Machine-learning estimates, not calculations

tetragonal CdZnTe2(001) [zincblende (100)] covered by cubic CoSi(110) by ML-predicted r2SCAN+rVV10 (remark: this method failed a lab check: work of separation) → work of separation 0.72 J/m²
B2 NdCd(100) covered by cubic TiRu(100) by ML-predicted r2SCAN+rVV10 → work of separation 3.63 J/m²
tetragonal ZnSiAs2(101) covered by cubic ZnSe(110) by ML-predicted r2SCAN+rVV10 → work of separation 0.61 J/m²
orthorhombic WP2(021) covered by cubic VH2(111) by ML-predicted r2SCAN+rVV10 → work of separation 1.54 J/m²
Immm K2PtS2(011) on Immm Rb2PtS2(011) by ML-predicted r2SCAN+rVV10 → work of separation 0.77 J/m²
orthorhombic YAlO3(110) covered by hexagonal Zn(0001) by ML-predicted r2SCAN+rVV10 (remark: this method failed a lab check: work of separation) → work of separation 0.83 J/m²
cubic SiC2N4(100) covered by trigonal ZrTe2(0001) by ML-predicted r2SCAN+rVV10 (remark: this method failed a lab check: work of separation) → work of separation 0.2 J/m²
R-3m Ti5Al2C3(0001) on R-3 ZnTiO3(0001) by ML-predicted r2SCAN+rVV10 (remark: this method failed a lab check: work of separation) → work of separation 3.29 J/m²